1. Gd3Mg7 in #65: ML-r²SCAN predicted band gap 0.00 eV
2. Y2HfO5 in #62: ML-TASK predicted band gap 5.21 eV